Estimated by a model fitted to DFT

hexagonal Zr$_3$Al$_3$C$_5$(0001) on cubic LaTe(100)
functional: estimated r2SCAN+rVV10
work of separation: 1.55 J/m²

Cmc21 Cs2S3(110) on P63/mmc CaIn2P2(0001)
functional: estimated r2SCAN+rVV10
work of separation: 0.62 J/m²

TaN(11$\bar{2}$0) (P$\bar{6}$m2) on L10 MnPt(110)
functional: estimated r2SCAN+rVV10
work of separation: 3.53 J/m²

rhombohedral LaCuO$_3$(01$\bar{1}$2) on orthorhombic K$_2$Se$_3$(010)
functional: estimated r2SCAN+rVV10
remark: this method failed a lab check: work of separation
work of separation: 1.08 J/m²

cubic LaPb$_3$(110) on InSe(0001) (P$\bar{6}$m2)
functional: estimated r2SCAN+rVV10
remark: this method failed a lab check: work of separation
work of separation: 0.53 J/m²

rhombohedral KLaS$_2$(10$\bar{1}$4) on tetragonal Ba$_2$ZrO$_4$(001)
functional: estimated r2SCAN+rVV10
work of separation: 1.12 J/m²

orthorhombic Pt$_2$Ge$_3$(100) on WC-type MoP(10$\bar{1}$1)
functional: estimated r2SCAN+rVV10
work of separation: 2.93 J/m²

Pm-3m HoMg(110) on Pm-3m NbIr3(110)
functional: estimated r2SCAN+rVV10
work of separation: 4.64 J/m²